Estimated by a model fitted to DFT

R-3m SrZrN2(10-14) on P42/mnm NiF2(100) / ML-estimated r2SCAN+rVV10 / work of separation (WoS): 0.82 J/m2
film of I4̄2d copper indium telluride (001) on Cmc2₁ Ca₃Ti₂O₇(100) / ML-estimated r2SCAN+rVV10 / work of separation (WoS): 0.41 J/m2
film of Pm3̄m LaPb₃(111) on Im3̄m sodium(110) / ML-estimated r2SCAN+rVV10 / work of separation (WoS): 0.82 J/m2
Fd-3m Si(110) on P-4m2 Si3Ge(110) [diamond structure (100)] / ML-estimated r2SCAN+rVV10 / work of separation (WoS): 2.71 J/m2
tantalum(110) on titanium disilicide (010) (C49 type) / ML-estimated r2SCAN+rVV10 (remark: this method has passed no lab check, and failed one on pairs that react) / interfacial cleavage energy: 4.3 J/m2
film of P6/mmm scandium diboride (101̄1) on F4̄3m Li₂AgSb(100) / ML-estimated r2SCAN+rVV10 (remark: this method failed a lab check: work of separation) / work of separation (WoS): 2 J/m2
film of Im3̄m molybdenum(110) on P6₃/mmc manganese arsenide (101̄0) / ML-estimated r2SCAN+rVV10 / work of separation (WoS): 2.91 J/m2
film of P6₃/mmc tungsten diselenide (0001) on I4̄2m Cu₂HgSiTe₄(001) / ML-estimated r2SCAN+rVV10 / work of separation (WoS): 0.28 J/m2
Ta(110) on N-ended Ti3AlN(001) (antiperovskite structure) / ML-estimated r2SCAN+rVV10 (remark: this method has passed no lab check, and failed one on pairs that react) / interfacial cleavage energy: 3.81 J/m2
Cd(0001) on Ti-ended Ti2SnC(0001) (211 MAX structure) / ML-estimated r2SCAN+rVV10 (remark: this method has passed no lab check, and failed one on pairs that react) / interfacial cleavage energy: 2.84 J/m2
film of P6₃/mmc palladium monotelluride (101̄0) on I4̄2d copper aluminum diselenide (101) / ML-estimated r2SCAN+rVV10 (remark: this method failed a lab check: work of separation) / work of separation (WoS): 0.51 J/m2
film of I4/mcm pentavanadium trisilicide (110) on Fm3̄m lead telluride (110) / ML-estimated r2SCAN+rVV10 (remark: this method failed a lab check: work of separation) / work of separation (WoS): 2.15 J/m2
nickel(111) on C40-structured vanadium disilicide (112̄1) / ML-estimated r2SCAN+rVV10 (remark: this method has passed no lab check, and failed one on pairs that react) / interfacial cleavage energy: 4.78 J/m2
P42/mnm TaO2(100) on R-3m Bi(01-12) / ML-estimated r2SCAN+rVV10 / work of separation (WoS): 0.37 J/m2
film of P3̄m1 thulium oxysulfide (0001) on P3̄m1 Li₂CeN₂(0001) / ML-estimated r2SCAN+rVV10 / work of separation (WoS): 1.43 J/m2
film of Im3̄m tungsten(110) on Imma BaAg₂(112) / ML-estimated r2SCAN+rVV10 / work of separation (WoS): 2.49 J/m2
film of Fm3̄m niobium nitride (100) on Pm3̄m rubidium auride oxide (110) / ML-estimated r2SCAN+rVV10 (remark: this method failed a lab check: work of separation) / work of separation (WoS): 0.42 J/m2
film of Fm3̄m gold(111) on Pnma palladium monogermanide (101) / ML-estimated r2SCAN+rVV10 / work of separation (WoS): 2.28 J/m2
film of P4₂/mnm magnesium fluoride (110) on Pnnm platinum dioxide (010) / ML-estimated r2SCAN+rVV10 / work of separation (WoS): 0.51 J/m2
film of Fd3̄m LaRu₂(100) on R3̄ La₄Ti₃O₁₂(101̄4) / ML-estimated r2SCAN+rVV10 (remark: this method failed a lab check: work of separation) / work of separation (WoS): 1.91 J/m2
film of P6₃/mmc technetium(0001) on Cmcm zirconium digermanide (001) / ML-estimated r2SCAN+rVV10 / work of separation (WoS): 3.34 J/m2
film of Pa3̄ palladium diarsenide (110) on I4̄3m lithium orthoniobate (110) / ML-estimated r2SCAN+rVV10 (remark: this method failed a lab check: work of separation) / work of separation (WoS): 0.61 J/m2
Im-3m W(111) on Fd-3m C(111) / ML-estimated r2SCAN+rVV10 (remark: this method failed a lab check: work of separation) / work of separation (WoS): 5.94 J/m2
film of Pm3̄n niobium-germanium(111) on Fm3̄m Co₂MnAl(111) / ML-estimated r2SCAN+rVV10 / work of separation (WoS): 4.85 J/m2
film of Pnnm chromium tetraboride (001) on P3̄1m calcium metaantimonate (101̄1) / ML-estimated r2SCAN+rVV10 (remark: this method failed a lab check: work of separation) / work of separation (WoS): 2.31 J/m2
film of P6₃/mmc magnesium(101̄1) on R3̄m KLaO₂(101̄4) / ML-estimated r2SCAN+rVV10 (remark: this method failed a lab check: work of separation) / work of separation (WoS): 0.5 J/m2
film of Fm3̄m aluminum(110) on P4/mmm NbIr(101) / ML-estimated r2SCAN+rVV10 / work of separation (WoS): 3.42 J/m2
Pnma Pt2Ge3(100) on Pnma Nb2C(100) / ML-estimated r2SCAN+rVV10 / work of separation (WoS): 3.91 J/m2
film of Pm3̄m PrMg(100) on I4₁/a barium molybdate (001) / ML-estimated r2SCAN+rVV10 (remark: this method failed a lab check: work of separation) / work of separation (WoS): 2.32 J/m2
I41/a CaWO4(001) on R-3m RbSmO2(10-14) / ML-estimated r2SCAN+rVV10 / work of separation (WoS): 0.76 J/m2
film of Im3̄m niobium(110) on Fm3̄m tantalum carbide (100) / ML-estimated r2SCAN+rVV10 / work of separation (WoS): 3.81 J/m2
film of Im3̄m niobium(110) on I4/mmm lead tetrafluoride (001) / ML-estimated r2SCAN+rVV10 (remark: this method failed a lab check: work of separation) / work of separation (WoS): 7.23 J/m2